Machine-learning estimates, not calculations

formula & space group & system & functional & remark & result \\
\hline
Y3Al5O12 & - & +1 state of Fe_int, garnet & estimated r2SCAN & - & migration barrier 0.49 eV \\
cubic Y2O3 & - & Lu on Y's site next to Sr on Y's site & estimated HSE06 & - & binding energy when E_F lies at the conduction band's bottom -0.04 eV \\
zinc-blende GaAs & F-43m & Si on the As sublattice adjacent to the Fe interstitial & ML-predicted HSE06 & shallow levels aren't counted & ε(0/-1) above the valence band maximum 1.14 eV \\
beta-Si3N4 & - & H interstitial with interstitial Li as its nearest neighbour & ML-predicted HSE06 & shallow levels aren't counted & E(+2/0) − E_VBM 2.33 eV \\
monoclinic HfO2 & - & complex of Ni at an interstitial site and the Mg-on-Hf substitution at nearest-neighbour separation & ML-HSE06 & - & E_B (neutral) 4.88 eV \\
NiSi & - & F_int, orthorhombic & ML-r2SCAN & - & long-range migration barrier 0.51 eV \\
rutile GeO2 & - & Fe on Ge's site next to Ta on Ge's site & ML-HSE06 & - & binding energy when E_F lies at the valence band's top -0.27 eV \\
bulk hexagonal BN & - & complex of Hf substituting for B and a V_N vacancy & estimated HSE06 & - & energy released by the reaction Hf_B(0) + v_N(0) → Hf_B–v_N(0) 4.89 eV \\
2H-WS2 & P63/mmc & nearest-neighbour configuration of La occupying one W site and one F atom in an interstitial position & surrogate HSE06 & - & energy lowering upon pairing, La_W(0) + F_i(-1) → La_W–F_i(-1) 0.79 eV \\
A-type La2O3 & - & C_La-O_i complex & ML-HSE06 & shallow levels aren't counted & -5/-7 level below the conduction band minimum 0.62 eV \\
rock-salt MgO & - & 1NN complex of one Na atom in place of a host Mg atom with one Fe atom in an interstitial position & ML-HSE06 & shallow levels aren't counted & thermodynamic charge transition level (+1/0) from the valence band 3.16 eV \\
wurtzite ZnO & P63mc & nearest-neighbor pair of a Zn atom at an interstitial site and a N atom at an interstitial site & ML-predicted HSE06 & shallow levels aren't counted & (+2/+1) level measured from the valence band maximum 0.39 eV \\
3C-SiC & F-43m & N on C's site next to interstitial F & ML-HSE06 & - & binding energy of the pair in charge state +2 -0.24 eV \\
zinc-blende GaSb & F-43m & one N atom in an interstitial position adjacent to one Mn atom in place of a host Ga atom & ML-estimated HSE06 & - & equilibrium binding energy at mid-gap 0.22 eV \\
cuprite Cu2O & - & +3 state of mobile interstitial N & ML-predicted HSE06 & - & migration barrier 1.13 eV \\
fcc Pt & - & vacancy-assisted In on Pt sites (with V_Pt) & estimated r2SCAN & - & diffusion barrier 1.64 eV \\